Estimates for ideal, clean interfaces

| Formula | Functional | Remark | W_sep [J/m^2] |
|---|---|---|---|
| RuO2(101) with an ErAs(100) overlayer | ML-estimated r2SCAN+rVV10 | - | 1.89 |
| RbAlF4(001) with a cubic C(100) overlayer | ML-estimated r2SCAN+rVV10 | - | 0.23 |
| RuS2(100) with a ZrRu(111) overlayer | ML-estimated r2SCAN+rVV10 | this method failed a lab check: work of separation | 2.94 |
| hexagonal BN(0001) with a ScAl3(100) overlayer | ML-estimated r2SCAN+rVV10 | this method failed a lab check: work of separation | 0.34 |
| I-42d ZnSnSb2(101) on P42/mnm CoF2(100) | ML-estimated r2SCAN+rVV10 | - | 0.56 |
| LaNi2(100) with a NbTe2(10-1) overlayer | ML-estimated r2SCAN+rVV10 | - | 1.82 |
| Ge(111) with a SnS2(0001) overlayer | ML-estimated r2SCAN+rVV10 | - | 0.45 |
| P63/mcm Nb5N6(0001) on Fm-3m MgS(100) | ML-estimated r2SCAN+rVV10 | this method failed a lab check: work of separation | 1.31 |